Estimated by a model fitted to DFT

YZn(110) [Pm-3m]/CoGa(110) [Pm-3m] / ML-estimated r2SCAN+rVV10 / work of separation 2.87 J/m2
GaBO₃(10-11) [R-3c]/AlF₃(01-12) [R-3c] / ML-estimated r2SCAN+rVV10 / work of separation 0.92 J/m2
CaTiO₃(010) [Pnma]/Cu₃VS₄(100) [P-43m] / ML-estimated r2SCAN+rVV10 / work of separation 1.09 J/m2
LiCl(100) [Fm-3m]/BaF₂(111) [Fm-3m] / ML-estimated r2SCAN+rVV10 / work of separation 0.51 J/m2
Nb₂GaC(0001) [P6₃/mmc]/IrGe₄(0001) [P3₁21] / ML-estimated r2SCAN+rVV10 / work of separation 4.12 J/m2
CoGe₂(111) [Cmce]/VIr₃(100) [Pm-3m] / ML-estimated r2SCAN+rVV10 / work of separation 4.82 J/m2
TmTl(111) [Pm-3m]/Ba₂PCl(0001) [R-3m] / ML-estimated r2SCAN+rVV10 (remark: this method failed a lab check: work of separation) / work of separation 0.93 J/m2
ZrIr₃(100) [Pm-3m]/LaAlO₃(01-12) [R-3c] / ML-estimated r2SCAN+rVV10 (remark: this method failed a lab check: work of separation) / work of separation 1.78 J/m2
film of Ti(0001) on ζ-Fe2N-type V₂C(111) / ML-estimated r2SCAN+rVV10 (remark: this method has passed no lab check, and failed one on pairs that react) / work of separation 4.57 J/m2
TaSb₂(10-1) [C2/m]/CuScO₂(10-10) [P6₃/mmc] / ML-estimated r2SCAN+rVV10 (remark: this method failed a lab check: work of separation) / work of separation 0.67 J/m2
film of Ga(010) on MoSi-terminated A15-type Mo₃Si(001) / ML-estimated r2SCAN+rVV10 (remark: this method has passed no lab check, and failed one on pairs that react) / work of separation 2.68 J/m2
film of CuAu(101) on fluorite-type ThO₂(111) / ML-estimated r2SCAN+rVV10 (remark: this method failed a lab check: a work of adhesion's change between two substrates) / work of separation 0.78 J/m2
P6/mmm LaZn5(10-10) on P4/mmm TaRu(110) / ML-estimated r2SCAN+rVV10 / work of separation 3.37 J/m2
SrSn(111) [Cmcm]/ZrNi₃(10-10) [P6₃/mmc] / ML-estimated r2SCAN+rVV10 / work of separation 2.39 J/m2
ZnTiO₃(10-14) [R-3]/SiO₂(001) [P4₁2₁2] / ML-estimated r2SCAN+rVV10 / work of separation 2.04 J/m2
YGe₃(010) [Cmcm]/TiNiSn(110) [F-43m] / ML-estimated r2SCAN+rVV10 (remark: this method failed a lab check: work of separation) / work of separation 2.86 J/m2